Output of a DFT surrogate for materials that may not exist (not calculations).

| Formula | Space group | Functional | Estimated band gap [eV] |
|---|---|---|---|
| Ru9H14Cl5Cu2N | P-1 | ML-HSE06 | 1.65 |
| Ba1 O6 Pd1 Te2 | C2/c, #15 | ML-HSE06 | 3.24 |
| Sb2Te2S | R3m | ML-HSE06 | 0.66 |
| Ag5 Al10 Cd4 Cu1 Li4 S24 | P1, #1 | ML-DD-r²SCANH with spin-orbit coupling | 3.71 |
| Bi8 Br13 Rh1 Se7 | P2$_1$/m, #11 | ML-HSE06 | 1.95 |
| Cs2NaLiSe2 | Ibam | ML-HSE06 | 3.29 |
| Al1 Ga1 Zr1 | F$\bar{4}$3m, #216 | ML-HSE06 | 0.00 |
| barium gallate | C2/c, #15 | ML-HSE06 | 4.75 |